Cu$_{4}$TaIn (F$\bar{4}$3m) was studied in ML-r2SCAN, where its unscreened plasma frequency equals 3.27 eV.
AsO$_{5}$P (P4/n) was studied in ML-HSE06, where its electronic part of the relative permittivity (ε$_{el}$) equals 3.07.
Within ML-r2SCAN, Ga$_{4}$CuLa (Cmcm) is found to have a formation enthalpy of -0.45 eV/atom.
orthorhombic FeSe$_{2}$(001) on a cubic ZnGa$_{2}$O$_{4}$(111) substrate was studied in ML-r2SCAN+rVV10 with HSE06 band edges, where its valence band offset E$_{v}$(FeSe$_{2}$) − E$_{v}$(ZnGa$_{2}$O$_{4}$) equals 2.27 eV.